Source of all values: a machine-learned model estimating the named method's output, not calculations or measurements. Some random noise has been added.

The short answer is that the ML-predicted HSE06 attachment energy (one extra neutral interstitial joining a neutral cluster, positive if bound) for a complex of one vacancy and one Bi on adjoining lattice sites in diamond-cubic Ge (Fd-3m) after capturing an extra vanadium atom between lattice sites is 2.7 eV.
Within ML-predicted HSE06, the pairing energy (> 0 is attractive) for neutral defects for Al on Sn's site next to interstitial Zn in rutile SnO2 (P42/mnm) comes to 3.2 eV.
Checked the ML-predicted r2SCAN interfacial dopant segregation energy for an interstitial nitrogen atom located at the Ge(111)/Be (hcp) boundary (remark: an idealized interface) and got -2.3 eV.
The association energy (neutral defects, positive if bound) for a defect pair of Re on a lattice site and F on a lattice site in diamond cubic Si, according to ML-predicted HSE06, is 2.08 eV.
The ML-predicted r2SCAN functional places the separation energy per unit area (after relaxation, impurity kept on the side that minimizes the energy) for the Cu(001)/4H-type SiC(11-20) interface with 8.4e14 atoms/cm² of carbon (remark: not checked against measurements) at about 1.52 J m⁻².
For the pair binding strength (energy by which the neutral pair lies below its separate neutral constituents) for an adsorbed titanium atom and one molybdenum atom in place of a host W atom on neighbouring sites in monolayer WSe2, the ML-predicted HSE06 value is about 1.64 eV.
For a system consisting of the complex formed when interstitial molybdenum joins the vacancy-dopant cluster Ge3V in diamond cubic Si, the ML-predicted HSE06 attachment energy (one extra neutral interstitial joining a neutral cluster, positive if bound) is about 3.1 eV.
